According to ML-r2SCAN, Ca4AgGaN2 in P-6m2 has a plasma frequency of 2.96 eV.
According to ML-r2SCAN, AgPtCs in P42/mmc has a bulk modulus of 39.8 GPa.
At the ML-r2SCAN level, an amorphous SiO2/HfO2 gate stack with 50% Pb–50% Sr oxide dipole layer (remark: a learned potential made the glass; this method failed a lab check; the HfO2 is largely crystalline) shows a threshold shift of -1.103 V.
According to ML-r²SCAN+rVV10, Pm-3m TmMg(110) on Im-3m Fe(110), fit 2 (remark: this method failed a lab check) has a work of separation of 3.34 J/m².
According to ML-r²SCAN with hybrid band edges, the a-AlTaO4/1L-WSe2 interface (remark: a learned potential made the glass; this method failed a lab check) has an electron barrier of 0.73 eV.
According to ML-r²SCAN+U, VTi2ScO6 in R3 has a predicted band gap of 0.85 eV.
According to an ML model of a dielectric-dependent hybrid with spin–orbit coupling, the SrxPb1−xZrO3 (x = 0.5)–YScO3 heterointerface, (001) orientation, at the in-plane lattice constant of SrTiO3 (remark: this method failed a lab check) has a hole barrier from the first layer into the second of 0.92 eV.
At the ML-r2SCAN level, a (-132)-oriented surface of BeZn3Mg8Se12 in P1 shows a surface energy of 0.48 J/m2.